Read every value below as a machine-learned estimate of what the stated method would give, not as a calculation or measurement. Some random noise has been added.

At the ML-estimated r2SCAN+rVV10 level, the relaxed film-substrate work of separation for NiAl(110) bonded to Ta-terminated Ta₂B(001) with Mn at 0.46 monolayer coverage in between (remark: this method has passed no lab check, and failed one on pairs that react) is 3.5 J m-2.
The value we adopt for the ML-estimated r2SCAN+rVV10 impurity-modified work of separation of MoSi₂(110) coated with Bi(0001), with B at a coverage of 0.43 ML at the boundary (remark: this method has passed no lab check, and failed one on pairs that react) is 1.25 J m-2.
For a system consisting of an overlayer of Ti(0001) on TeO₂(101) with 1.0e15 atoms/cm² of S at the buried interface (remark: this method failed a lab check: a work of adhesion's change between two substrates), the ML-estimated r2SCAN+rVV10 relaxed work of adhesion is 1.2 J m-2.
Within the ML-estimated r2SCAN+rVV10 approximation, the relaxed film-substrate work of separation for rock salt-structured TaN(001) coated with Ir(111), with 4.2 atoms/nm² of C at the boundary (remark: this method has passed no lab check, and failed one on pairs that react) takes the value 3.7 J m-2.
The ML-estimated r²SCAN result for the work of separation (relaxed separated slabs minus the joined interface, per unit area, with the impurity on its preferred side) of the Co(0001)/CaF₂(111) stack with N impurities at 3.9e14 cm⁻² between the layers (remark: not checked against measurements) is about 0.4 J m-2.
Question: For an overlayer of In(101) on β-gallia-structured Al₂O₃(100) with S impurities at 1.2e15 cm⁻² at the buried interface (remark: not checked against measurements), what is the relaxed film-substrate work of separation in ML-estimated r²SCAN? Answer: 0.2 J m-2.
